Estimates for ideal, clean interfaces

According to estimated r2SCAN+rVV10, zircon-type CaCrO$_4$(100) on orthorhombic Ag$_3$PS$_4$(010) has a W$_{sep}$ of 0.6 J m⁻². According to estimated r2SCAN+rVV10, α2-Ti$_3$Al(10-10) on orthorhombic Cu$_2$GeTe$_3$(121) has a W$_{sep}$ of 3 J m⁻². According to estimated r2SCAN+rVV10, trigonal Ta$_2$C(0001) on hexagonal TaB$_2$(0001) has a W$_{sep}$ of 6.7 J m⁻². According to estimated r2SCAN+rVV10, rutile IrO$_2$(101) on cubic RbCaF$_3$(100) (remark: this method failed a lab check: work of separation) has a W$_{sep}$ of 1.2 J m⁻². At the estimated r2SCAN+rVV10 level, hexagonal PtSn(10-10) on hexagonal Co(0001) shows a W$_{sep}$ of 2.5 J m⁻². At the estimated r2SCAN+rVV10 level, tetragonal Cr$_5$B$_3$(101) on tetragonal TiH$_2$(101) shows a W$_{sep}$ of 3.9 J m⁻². According to estimated r2SCAN+rVV10, C15 MgCu$_2$(110) on tetragonal Sr$_4$As$_2$O(001) (remark: this method failed a lab check: work of separation) has a W$_{sep}$ of 1.5 J m⁻². According to estimated r2SCAN+rVV10, cubic LaNi$_2$(111) on cubic PrN(100) (remark: this method failed a lab check: work of separation) has a W$_{sep}$ of 1.6 J m⁻². At the estimated r2SCAN+rVV10 level, Fm-3m CrN(100) on Fddd SrN6(001) shows a W$_{sep}$ of 0.8 J m⁻². According to estimated r2SCAN+rVV10, trigonal HfTe$_2$(0001) on bcc W(111) has a W$_{sep}$ of 1.6 J m⁻². At the estimated r2SCAN+rVV10 level, tetragonal YSi$_2$(001) on orthorhombic SrNbO$_3$(100) shows a W$_{sep}$ of 1.8 J m⁻². At the estimated r2SCAN+rVV10 level, fluorite-type PrH$_2$(110) on fcc Ag(111) shows a W$_{sep}$ of 1.4 J m⁻². According to estimated r2SCAN+rVV10, the BaF$_2$(110)–La(111) interface (remark: this method failed a lab check: a work of adhesion's change between two substrates) has a W$_{sep}$ of 0.7 J m⁻². At the estimated r2SCAN+rVV10 level, hcp Os(10-10) on cubic LaCd(110) shows a W$_{sep}$ of 3.6 J m⁻². According to estimated r2SCAN+rVV10, Pnma CoB(001) on C2/c Ta6S(10-1) has a W$_{sep}$ of 4.5 J m⁻². According to estimated r2SCAN+rVV10, Pm-3m BaSnO3(110) on P4/nmm CaHI(001) has a W$_{sep}$ of 0.3 J m⁻². According to estimated r2SCAN+rVV10, fcc Pb(111) on cubic PdCu$_3$(100) has a W$_{sep}$ of 2.3 J m⁻². According to estimated r2SCAN+rVV10, P4/mmm MnPd(101) on Fd-3m SrPd2(111) has a W$_{sep}$ of 2.3 J m⁻². According to estimated r2SCAN+rVV10, tetragonal ZrH$_2$(101) on tetragonal PbTiO$_3$(100) (remark: this method failed a lab check: work of separation) has a W$_{sep}$ of 1.8 J m⁻². At the estimated r2SCAN+rVV10 level, P6/mmm ZrB2(10-11) on Fmmm Rb2P3(001) (remark: this method failed a lab check: work of separation) shows a W$_{sep}$ of 0.5 J m⁻². At the estimated r2SCAN+rVV10 level, trigonal CaMg$_2$As$_2$(10-11) on orthorhombic KCuO$_2$(010) shows a W$_{sep}$ of 0.7 J m⁻². According to estimated r2SCAN+rVV10, MAX-phase V$_2$GaC(0001) on cubic V$_3$Ge(111) has a W$_{sep}$ of 4.7 J m⁻². At the estimated r2SCAN+rVV10 level, hexagonal Ti(0001) on antifluorite Rh$_2$P(111) shows a W$_{sep}$ of 4.5 J m⁻². At the estimated r2SCAN+rVV10 level, fluorite-type NiSi$_2$(110) on cubic MgPd(110) shows a W$_{sep}$ of 2.6 J m⁻². According to estimated r2SCAN+rVV10, hexagonal SrAg$_5$(11-21) on fcc Al(111) has a W$_{sep}$ of 1.9 J m⁻². According to estimated r2SCAN+rVV10, monoclinic Ni$_3$Sn$_4$(100) on fcc Ni(111) has a W$_{sep}$ of 3.1 J m⁻². At the estimated r2SCAN+rVV10 level, bcc W(100) on cubic ErSb(100) shows a W$_{sep}$ of 3.5 J m⁻². According to estimated r2SCAN+rVV10, orthorhombic MoP$_2$(010) on cubic ZrN(100) has a W$_{sep}$ of 1.9 J m⁻². At the estimated r2SCAN+rVV10 level, I4122 CdAs2(100) on P21 Te2O5(100) shows a W$_{sep}$ of 1.8 J m⁻². According to estimated r2SCAN+rVV10, Pnma CuSbS2(001) on Pnnm FeSe2(101) has a W$_{sep}$ of 0.4 J m⁻². According to estimated r2SCAN+rVV10, cubic PdCu$_3$(100) on 1T-PtTe$_2$(0001) has a W$_{sep}$ of 1.6 J m⁻². According to estimated r2SCAN+rVV10, rutile RuO$_2$(100) on tetragonal Si$_3$Ge(112) [diamond structure (110)] (remark: this method failed a lab check: work of separation) has a W$_{sep}$ of 3.1 J m⁻².